Estimates, from a fitted model

For each compound: ML-estimated longitudinal sound velocity [km/s]; ML-estimated linear expansion coefficient [ppm/K]
Zr5Ge3Pt is 5.4 9.8
CoAgSe2 is 3.85 11.7
Cs6Li3AlSb4 is 2.48 31.0
SrMg(CO3)2 is 6.4 15.6
Y2Zn0.15Cd0.85S4 is 5.0 7.7